These calculated values have been blurred a little, so none is exact

Within approximate HSE06, C substituting for O next to In on the Ga site in beta-Ga2O3 [C2/m] is found to have a reaction energy gain for C_O(-2) + In_Ga(0) → C_O–In_Ga(-2) of 0.34 eV.
Within approximate HSE06, the nearest-neighbour pair of Hf substituting for Si and an empty O lattice site in α-quartz SiO2 is found to have a binding energy (positive if they attract) (Hf_Si(0) + v_O(-1) → Hf_Si–v_O(-1)) of 0.85 eV.
Al on Si's site next to Al on Si's site in diamond cubic Si was studied in approximate HSE06, where its equilibrium binding energy at the conduction band's bottom equals -0.73 eV.
Within approximate HSE06, W on the Hf sublattice and substitutional Mg on the Hf site on neighbouring sites in monoclinic HfO2 is found to have a binding energy (positive if they attract) (Mg_Hf(-2) + W_Hf(0) → Mg_Hf–W_Hf(-2)) of 0.03 eV.